Predictions of a model fitted to DFT for real and hypothetical materials (not simulated directly).

ML-PBE0 gives a substitutional fluorine impurity at the oxygen site in Ti₇Si₁₆TeO₄₈ [P2, monoclinic] (remark: further charges may be stable) a (-1/0) defect level above the top of the valence band of 3.8 eV.
ML-DD-RSH-CAM gives Se vacancy in Na3AcBi2Se6 [C2/m] (remark: further charges may be stable) a (-1/0) defect level above the top of the valence band of 2.3 eV.
ML-HSE06 predicts that a substitutional dysprosium impurity at the barium site in BaMgZnS₃ [Cmcm, orthorhombic] (remark: further charges may be stable; 4f levels left out) has a (-1/0) defect level above the top of the valence band of 3.1 eV.
ML-HSE06 gives a substitutional nitrogen impurity at the oxygen site in LiCuO [I4/mmm, tetragonal] (remark: further charges may be stable) a (-1/0) defect level above the top of the valence band of 0.9 eV.
ML-r2SCAN+rVV10 with HSE06 band edges predicts that a substitutional nitrogen impurity at the sulfur site in BaS₃ [P-42₁m, tetragonal] (remark: further charges may be stable) has a (-1/0) defect level above the top of the valence band of 1.7 eV.
ML-r2SCAN+rVV10 with HSE06 band edges gives a missing sulfur atom in MgInTiS₄ [Imma, orthorhombic] (remark: further charges may be stable) a (-1/0) defect level above the top of the valence band of 1.5 eV.
ML-HSE06 gives a substitutional titanium impurity at the niobium site in K₃NbSe₄ [Pnma, orthorhombic] (remark: further charges may be stable) a (-1/0) defect level above the top of the valence band of 0.7 eV.
ML-r2SCAN with HSE06 band edges predicts that a substitutional tin impurity at the arsenic site in AgAsTeO₆ [P-31c, trigonal] (remark: further charges may be stable) has a (-1/0) defect level above the top of the valence band of 0.6 eV.
ML-r2SCAN+rVV10 with HSE06 band edges predicts that F on S's site in GaS [P63/mmc] (remark: further charges may be stable) has a (-1/0) defect level above the top of the valence band of 1.4 eV.
ML-DD-RSH-CAM predicts that N on Se's site in CuZnGaSe3 [Cm] (remark: further charges may be stable) has a (-1/0) defect level above the top of the valence band of 0.4 eV.
ML-r2SCAN with HSE06 band edges gives a missing tantalum atom in Ta₂O₅ [C2/c, monoclinic] (remark: further charges may be stable) a (-1/0) defect level above the top of the valence band of 1.7 eV.
ML-DD-RSH-CAM gives a substitutional chromium impurity at the zinc site in ZnGa₂SiAs₄ [I-42m, tetragonal] (remark: further charges may be stable) a (-1/0) defect level above the top of the valence band of 1.2 eV.